Surrogate-model predictions

Calculations on O on S's site next to Sc on Mo's site in 2H-MoS2 (space group P63/mmc) with surrogate HSE06 hybrid DFT (remark: shallow levels aren't counted) yield a double acceptor level (-1/-2) above Ev of 0.72 eV.